{"formula": "TaMnFe2", "sg": "P4/mmm", "xc": "ML-DFT (r2SCAN)", "optical reflectivity R at 550 nm [%]": 56.4}
{"formula": "Pt9Ge2Bi", "sg": "P4/mmm", "xc": "ML-DFT (r2SCAN)", "luminous transmittance of a 10 nm thick film [%]": 10.2}